# ML estimates for materials that may not exist (not calculations)

MoNbAlO7 in P2_1/m / ML-r²SCAN+rVV10 / electron effective mass 1.96 m_e